Estimated by a model fitted to DFT

{"formula": "3C-SiC", "case": "Mo_C substitutional defect as a nearest neighbour of the P_C substitutional defect", "xc": "ML-HSE06", "binding energy of the complex formed via Mo_C(0) + P_C(+1) → Mo_C–P_C(+1) [eV]": -0.07}
{"formula": "wurtzite GaN", "sg": "P63mc", "case": "O on the N sublattice in the first coordination shell of Fe at an interstitial site", "xc": "estimated HSE06", "remark": "shallow levels aren't counted", "depth of the +3/+2 level below the CBM [eV]": 3.04}
{"formula": "wurtzite ZnO", "sg": "P63mc", "case": "extra H atom between lattice sites directly beside the Li_i defect", "xc": "surrogate HSE06", "binding energy at E_F = the conduction band's bottom [eV]": -0.32}
{"formula": "α-Al2O3", "sg": "R-3c", "case": "one P atom in place of a host O atom with the C_i defect as its nearest neighbour", "xc": "ML-estimated HSE06", "binding energy (positive if they attract) (P_O(-1) + C_i(0) → P_O–C_i(-1)) [eV]": 1.7}
{"formula": "Ge", "case": "Cr_i [0], diamond-cubic", "xc": "ML-predicted r2SCAN", "migration barrier [eV]": 0.6}
{"formula": "h-BN", "case": "1NN complex of Zr at a site normally held by B with one Be atom in place of a host B atom", "xc": "ML-predicted HSE06", "E_B (neutral) [eV]": 4.33}
{"formula": "SiGe, ordered as zinc blende (the real alloy is random)", "case": "C on Si's site next to Na on Si's site", "xc": "ML-predicted HSE06", "binding energy (positive if they attract) (C_Si(0) + Na_Si(-2) → C_Si–Na_Si(-2)) [eV]": 0.57}
{"formula": "alpha-SnO", "case": "La_Sn substitution paired with tellurium at an oxygen site", "xc": "surrogate HSE06", "complex binding energy, La_Sn(+1) + Te_O(0) → La_Sn–Te_O(+1) [eV]": 0.29}
{"formula": "HfO2", "sg": "P21/c", "case": "interstitial Lu diffusion, monoclinic, charge +3", "xc": "estimated r2SCAN", "kinetic barrier to long-range diffusion [eV]": 2.24}
{"formula": "B1 MgO", "case": "K interstitial beside Te in place of one O atom", "xc": "ML-estimated HSE06", "binding energy, neutral complex from neutral partners [eV]": 0.21}
{"formula": "wurtzite AlN", "case": "Sb substituting for Al next to an extra, interstitial N atom", "xc": "surrogate HSE06", "pair binding energy for a Fermi level at the valence band's top [eV]": -2.29}
{"formula": "silicon", "case": "interstitial Be next to interstitial Na", "xc": "surrogate HSE06", "binding energy (positive if they attract) (Be_i(0) + Na_i(+1) → Be_i–Na_i(+1)) [eV]": 0.41}
{"formula": "zinc-blende GaAs", "sg": "F-43m", "case": "Ga_As substitution paired with W replacing a Ga atom", "xc": "estimated HSE06", "remark": "shallow levels aren't counted", "+1/0 thermodynamic level below the CBM [eV]": 0.53}
{"formula": "HfSiO4", "sg": "I41/amd", "case": "yttrium at a hafnium site beside a Se_O substitution", "xc": "surrogate HSE06", "remark": "shallow levels aren't counted", "ε(-1/-3) − E_V [eV]": 7.23}
{"formula": "ZnTe", "sg": "F-43m", "case": "interstitial Mg atom in charge state +2, zinc-blende", "xc": "ML-predicted r2SCAN", "migration energy [eV]": 0.76}
{"formula": "TiO2", "sg": "P42/mnm", "case": "0 state of the Fe_Ti–V_Ti complex, rutile", "xc": "ML-HSE06", "migration barrier [eV]": 1.95}
{"formula": "HfZrO4", "sg": "Pc", "case": "missing Hf atom beside Ca on the Zr site, an ordered alloy", "xc": "ML-estimated HSE06", "remark": "shallow levels aren't counted", "-4/-6 ionization level above the VBM [eV]": 2.4}
{"formula": "monoclinic ZrO2", "case": "Al on Zr's site next to I on O's site", "xc": "surrogate HSE06", "remark": "shallow levels aren't counted", "E(+4/+2) − E_VBM [eV]": 0.66}
{"formula": "β-Si3N4", "case": "iron in place of one silicon atom paired with gallium at a nitrogen site", "xc": "ML-HSE06", "remark": "shallow levels aren't counted", "transition level above valence band (+1/0) [eV]": 1.62}
{"formula": "β-Ga2O3", "case": "Zn in place of one Ga atom beside Cu on the Ga site", "xc": "ML-estimated HSE06", "remark": "shallow levels aren't counted", "thermodynamic +1/0 level above the valence band [eV]": 0.76}
{"formula": "rutile GeO2", "sg": "P42/mnm", "case": "substitutional As on the O site with the Na_i defect as its nearest neighbour", "xc": "ML-predicted HSE06", "pair binding energy (As_O(-1) + Na_i(+1) → As_O–Na_i(0)) [eV]": 0.67}
{"formula": "crystalline InGaZnO4, with Ga and Zn ordered in rows", "case": "complex of interstitial Fe and interstitial O", "xc": "ML-predicted HSE06", "remark": "shallow levels aren't counted", "location of ε(0/-1) above the valence band edge [eV]": 2.66}
{"formula": "zinc-blende ZnSe", "case": "Ca on the Zn site paired with a N_i interstitial", "xc": "ML-predicted HSE06", "remark": "shallow levels aren't counted", "E_C − ε(0/-1) [eV]": 1.35}
{"formula": "orthorhombic Si2N2O", "case": "Nb_Si-V_Si pair", "xc": "estimated HSE06", "binding energy with pair and constituents neutral [eV]": 2.99}